Estimates for ideal, clean interfaces

cubic ScPt₃(100)/hexagonal Ru(101̄1) stack by ML-predicted r2SCAN+rVV10 → separation work 4.53 J/m2
Cmcm TaB(010) on R-3m AgInO2(11-20) by ML-predicted r2SCAN+rVV10 (remark: this method failed a lab check: work of separation) → separation work 3.6 J/m2
hexagonal HfB₂(101̄1)/tetragonal IrO₂(100) stack by ML-predicted r2SCAN+rVV10 → separation work 4.3 J/m2
orthorhombic HfGe₂(010)/cubic CdO(100) stack by ML-predicted r2SCAN+rVV10 (remark: this method failed a lab check: work of separation) → separation work 2.56 J/m2
cubic Ag(111)/cubic Cu₃Au(100) stack by ML-predicted r2SCAN+rVV10 → separation work 2.78 J/m2
Pnnm PtGe2(110) on Pm-3m KMgF3(100) by ML-predicted r2SCAN+rVV10 (remark: this method failed a lab check: work of separation) → separation work 0.27 J/m2
tetragonal CoPt(001)/cubic SrTiO₃(100) stack by ML-predicted r2SCAN+rVV10 (remark: this method failed a lab check: work of separation) → separation work 2.97 J/m2
tetragonal Ti₂N(110)/tetragonal ZnF₂(110) stack by ML-predicted r2SCAN+rVV10 (remark: this method failed a lab check: work of separation) → separation work 2.42 J/m2
orthorhombic HfSi(210)/orthorhombic NiGe(101) stack by ML-predicted r2SCAN+rVV10 → separation work 2.85 J/m2
orthorhombic ZrGe₂(010)/cubic AlP(110) stack by ML-predicted r2SCAN+rVV10 (remark: this method failed a lab check: work of separation) → separation work 1.78 J/m2
hexagonal Pt₂B(0001)/rhombohedral Sb(0001) stack by ML-predicted r2SCAN+rVV10 → separation work 1.67 J/m2
cubic Nb₃Sn(100)/tetragonal CaZnF₄(001) stack by ML-predicted r2SCAN+rVV10 (remark: this method failed a lab check: work of separation) → separation work 1.38 J/m2
I4/mcm CuAl2(110) on Pmmn Cu3Al(001) by ML-predicted r2SCAN+rVV10 → separation work 2.9 J/m2
cubic NbRh₃(111)/cubic HfO₂(111) stack by ML-predicted r2SCAN+rVV10 (remark: this method failed a lab check: work of separation) → separation work 1.63 J/m2
cubic LaRh₂(111)/trigonal SiO₂(011̄1) stack by ML-predicted r2SCAN+rVV10 (remark: this method failed a lab check: work of separation) → separation work 2.24 J/m2
tetragonal Pt₃Ge(211)/hexagonal LaZn₅(0001) stack by ML-predicted r2SCAN+rVV10 → separation work 3.5 J/m2
cubic Sc₃InN(110)/cubic CuAu₃(110) stack by ML-predicted r2SCAN+rVV10 → separation work 3.17 J/m2
hexagonal Mg(0001)/monoclinic Ni₅Ge₃(100) stack by ML-predicted r2SCAN+rVV10 → separation work 2.44 J/m2
cubic LiZn(110)/hexagonal BaAgP(101̄0) stack by ML-predicted r2SCAN+rVV10 (remark: this method failed a lab check: work of separation) → separation work 0.97 J/m2
cubic Pt(100)/monoclinic Co₂Al₉(001) stack by ML-predicted r2SCAN+rVV10 → separation work 5.54 J/m2
tetragonal RuO₂(101)/cubic ScB₁₂(111) stack by ML-predicted r2SCAN+rVV10 → separation work 4.13 J/m2
orthorhombic Cs₂S(100)/tetragonal CaO₂(001) stack by ML-predicted r2SCAN+rVV10 → separation work 0.39 J/m2
cubic GdSb(100)/tetragonal Na₂HgO₂(001) stack by ML-predicted r2SCAN+rVV10 (remark: this method failed a lab check: work of separation) → separation work 0.88 J/m2
Tl(0001)/Co-terminated CoSi(111) interface by ML-predicted r2SCAN+rVV10 (remark: this method has passed no lab check, and failed one on pairs that react) → ideal work of separation (W_sep) 1.52 J/m2
Tl(0001)/Mo-terminated Mo₂B(001) interface by ML-predicted r2SCAN+rVV10 (remark: this method has passed no lab check, and failed one on pairs that react) → ideal work of separation (W_sep) 2.08 J/m2
tetragonal TiSb₂(101)/orthorhombic Y₃Ge₅(010) stack by ML-predicted r2SCAN+rVV10 → separation work 1.54 J/m2
trigonal PtTe₂(0001)/tetragonal BaO₂(110) stack by ML-predicted r2SCAN+rVV10 (remark: this method failed a lab check: work of separation) → separation work 0.35 J/m2
hexagonal Ti(0001)/cubic Ni(110) stack by ML-predicted r2SCAN+rVV10 → separation work 5.82 J/m2
orthorhombic SrSn(001)/trigonal BeF₂(101̄1) stack by ML-predicted r2SCAN+rVV10 (remark: this method failed a lab check: work of separation) → separation work 0.69 J/m2
P63/mmc Sm(0001) on P63/mmc Ti2InN(0001) by ML-predicted r2SCAN+rVV10 → separation work 3.18 J/m2
cubic TiW(111) [bcc (111)]/tetragonal CaHCl(001) stack by ML-predicted r2SCAN+rVV10 (remark: this method failed a lab check: work of separation) → separation work 0.64 J/m2
tetragonal TaAs(101)/hexagonal Ru(101̄0) stack by ML-predicted r2SCAN+rVV10 → separation work 4.33 J/m2